Within ML-r2SCAN with hybrid band edges, the 1L MoS2/Lu2O3 interface (remark: a learned potential made the glass; this method failed a lab check) is found to have a ΔE_c (insulator relative to the semiconductor) of 3.2 eV. Within ML-r2SCAN with hybrid band edges, amorphous Zr0.6Pr0.4O1.8 on GaN (remark: a learned potential made the glass; this method failed a lab check; 4f levels left out) is found to have a ΔE_c (insulator relative to the semiconductor) of 1.5 eV. Within ML-r2SCAN with hybrid band edges, after melting in r2SCAN, the Ge/Hf0.7Ta0.3O2.15 interface (remark: this method failed a lab check) is found to have a ΔE_c (insulator relative to the semiconductor) of 2.3 eV. Within ML-r2SCAN with hybrid band edges, the Ge/Ta0.9Ge0.1O2.45 interface (remark: a learned potential made the glass; this method failed a lab check) is found to have a ΔE_c (insulator relative to the semiconductor) of 1.6 eV. the GaN/Sc0.8Sm0.2O0.91N0.39 interface was studied in ML-r2SCAN with hybrid band edges (remark: a learned potential made the glass; this method failed a lab check; 4f levels left out), where its ΔE_c (insulator relative to the semiconductor) equals 1.0 eV. Within ML-r2SCAN with hybrid band edges, the 1L MoSe2/Zr0.7Nb0.3O1.31P0.56 interface (remark: a learned potential made the glass; this method failed a lab check) is found to have a ΔE_c (insulator relative to the semiconductor) of 0.7 eV. Within ML-r2SCAN with hybrid band edges, amorphous Si0.8Al0.2O1.38N0.35 on 4H-SiC (remark: a learned potential made the glass; this method failed a lab check) is found to have a ΔE_c (insulator relative to the semiconductor) of 2.3 eV. Within ML-r2SCAN with hybrid band edges, amorphous CaO on 4H-SiC (remark: a learned potential made the glass; this method failed a lab check) is found to have a ΔE_c (insulator relative to the semiconductor) of -0.6 eV. Within ML-r2SCAN with hybrid band edges, the 1L WS2/Si0.8Y0.2O1.9 interface (remark: a learned potential made the glass; this method failed a lab check) is found to have a ΔE_c (insulator relative to the semiconductor) of 2.5 eV. the 1L WS2/Si0.6Nd0.4O1.5 interface was studied in ML-r2SCAN with hybrid band edges (remark: a learned potential made the glass; this method failed a lab check; 4f levels left out), where its ΔE_c (insulator relative to the semiconductor) equals 2.7 eV. the InGaAs2/Ga0.8Hf0.2O1.6 interface was studied in ML-r2SCAN with hybrid band edges (remark: a learned potential made the glass; this method failed a lab check), where its ΔE_c (insulator relative to the semiconductor) equals 1.2 eV. the GaAs/BO1.29N0.14 interface was studied in ML-r2SCAN with hybrid band edges (remark: a learned potential made the glass; this method failed a lab check), where its ΔE_c (insulator relative to the semiconductor) equals 4.1 eV. Within ML-r2SCAN with hybrid band edges, the GaN/Lu0.9Zr0.1O1.55 interface (remark: a learned potential made the glass; this method failed a lab check) is found to have a ΔE_c (insulator relative to the semiconductor) of 1.4 eV. Within ML-r2SCAN with hybrid band edges, amorphous Al0.8La0.2O1.5 on InSb (remark: a learned potential made the glass; this method failed a lab check) is found to have a ΔE_c (insulator relative to the semiconductor) of 3.5 eV. Within ML-r2SCAN with hybrid band edges, the Ge/Mg2P2O5 interface (remark: a learned potential made the glass; this method failed a lab check) is found to have a ΔE_c (insulator relative to the semiconductor) of 4.0 eV. the Si3Ge/TbNbO4 interface was studied in ML-r2SCAN with hybrid band edges (remark: a learned potential made the glass; this method failed a lab check; 4f levels left out), where its ΔE_c (insulator relative to the semiconductor) equals 0.9 eV. the 4H-SiC/Sc0.6Si0.4O1.03N0.44 interface was studied in ML-r2SCAN with hybrid band edges (remark: a learned potential made the glass; this method failed a lab check), where its ΔE_c (insulator relative to the semiconductor) equals 1.1 eV. Within ML-r2SCAN with hybrid band edges, the GaN/B0.7La0.3O1.5 interface (remark: a learned potential made the glass; this method failed a lab check) is found to have a ΔE_c (insulator relative to the semiconductor) of 3.3 eV. the InAs/Ba0.6Ta0.4O1.6 interface was studied in ML-r2SCAN with hybrid band edges (remark: a learned potential made the glass; this method failed a lab check), where its ΔE_c (insulator relative to the semiconductor) equals 3.3 eV. amorphous Dy0.6Si0.4O1.03N0.44 on GaN was studied in ML-r2SCAN with hybrid band edges (remark: a learned potential made the glass; this method failed a lab check; 4f levels left out), where its ΔE_c (insulator relative to the semiconductor) equals 1.9 eV. the 1L MoTe2/La0.7Ta0.3O1.8 interface was studied in ML-r2SCAN with hybrid band edges (remark: a learned potential made the glass; this method failed a lab check), where its ΔE_c (insulator relative to the semiconductor) equals 2.8 eV. the 1L WSe2/SiO0.44N1.04 interface was studied in ML-r2SCAN with hybrid band edges (remark: a learned potential made the glass; this method failed a lab check), where its ΔE_c (insulator relative to the semiconductor) equals 1.6 eV. the SiGe/Al0.6Si0.4O1.03N0.44 interface was studied in ML-r2SCAN with hybrid band edges (remark: a learned potential made the glass; this method failed a lab check), where its ΔE_c (insulator relative to the semiconductor) equals 2.3 eV. the 1L MoS2/Ti0.7Ca0.3O1.7 interface was studied in ML-r2SCAN with hybrid band edges (remark: a learned potential made the glass; this method failed a lab check), where its ΔE_c (insulator relative to the semiconductor) equals 1.5 eV. the 4H-SiC/Ge0.6Hf0.4O1.71N0.19 interface was studied in ML-r2SCAN with hybrid band edges (remark: a learned potential made the glass; this method failed a lab check), where its ΔE_c (insulator relative to the semiconductor) equals 0.4 eV. Within ML-r2SCAN with hybrid band edges, the AlGaAs2/Al0.6Ta0.4O1.9 interface (remark: a learned potential made the glass; this method failed a lab check) is found to have a ΔE_c (insulator relative to the semiconductor) of 0.9 eV. Within ML-r2SCAN with hybrid band edges, the 4H-SiC/Ac0.7Al0.3O1.5 interface (remark: a learned potential made the glass; this method failed a lab check) is found to have a ΔE_c (insulator relative to the semiconductor) of 0.4 eV. the 4H-SiC/Ba0.6Al0.4O1.2 interface was studied in ML-r2SCAN with hybrid band edges (remark: a learned potential made the glass; this method failed a lab check), where its ΔE_c (insulator relative to the semiconductor) equals 0.5 eV. Within ML-r2SCAN with hybrid band edges, the InP/Zr0.6N0.4O2.2 interface (remark: a learned potential made the glass; this method failed a lab check) is found to have a ΔE_c (insulator relative to the semiconductor) of 2.0 eV. Within ML-r2SCAN with hybrid band edges, the Ge/CaO interface (remark: a learned potential made the glass; this method failed a lab check) is found to have a ΔE_c (insulator relative to the semiconductor) of 2.0 eV. the InP/AlLaO3 interface was studied in ML-r2SCAN with hybrid band edges (remark: a learned potential made the glass; this method failed a lab check), where its ΔE_c (insulator relative to the semiconductor) equals 2.8 eV. Within ML-r2SCAN with hybrid band edges, the 3C-SiC/Ti0.8Y0.2O1.9 interface (remark: a learned potential made the glass; this method failed a lab check) is found to have a ΔE_c (insulator relative to the semiconductor) of 1.0 eV.